Predictions of a model fitted to DFT for possibly hypothetical materials (not simulated directly).

cubic Li2Se(110)/cubic KHgF3(110) stack by ML-r²SCAN+rVV10 with HSE06 band edges -> VBO (Li2Se − KHgF3) 1.27 eV